ML estimates (not simulated directly):

Q: What does ML-r²SCAN give for NiSn₂Te₃ [P3̄m1, trigonal]?
A: The C33 is 65 GPa.